Machine-learning estimates, not calculations

wurtzite AlN (P63mc), substitutional W on the Al site in the first coordination shell of an interstitial Cl atom / ML-predicted HSE06 (remark: shallow levels aren't counted) / transition level below conduction band (0/-1) 1.19 eV
h-BN (P63/mmc), C_i-Fe_i complex / ML-predicted HSE06 (remark: shallow levels aren't counted) / ε(-1/-2) measured down from the conduction band edge 0.04 eV
4H-SiC (P63mc), V_C-K_i complex / surrogate HSE06 (remark: shallow levels aren't counted) / ε(+2/+1) measured down from the conduction band edge 2 eV
rutile (TiO2), Hf on Ti's site next to interstitial Co / ML-predicted HSE06 (remark: shallow levels aren't counted) / E_C − ε(+3/+2) 2.42 eV
Si-I, Cr at a site normally held by Si as a nearest neighbour of Sr substituting for Si / surrogate HSE06 (remark: shallow levels aren't counted) / +1/0 level below the conduction band minimum 0.76 eV
Hf0.5Zr0.5O2 in hafnia's polar orthorhombic form, with Hf and Zr in alternate (001) planes, complex of B in place of one Hf atom and Sr in place of one Hf atom / estimated HSE06 (remark: shallow levels aren't counted) / CBM-referenced depth of ε(0/-1) 4.55 eV
monoclinic HfO2, nearest-neighbor pair of In in place of one Hf atom and As substituting for O / ML-estimated HSE06 (remark: shallow levels aren't counted) / ε(-1/-2) measured down from the conduction band edge 2.99 eV
rhombohedral LaAlO3, Se_O-Zr_La complex / ML-predicted HSE06 (remark: shallow levels aren't counted) / distance of the +5/+3 level below the conduction band 4.73 eV
monoclinic ZrO2, interstitial Cu with substitutional Ti on the Zr site as its nearest neighbour / surrogate HSE06 (remark: shallow levels aren't counted) / E_C − ε(-1/-2) 0.25 eV
hexagonal GaN, B on the Ga sublattice in the first coordination shell of the Cl_i defect / surrogate HSE06 (remark: shallow levels aren't counted) / charge transition level (0/-1) below the conduction band minimum 0.35 eV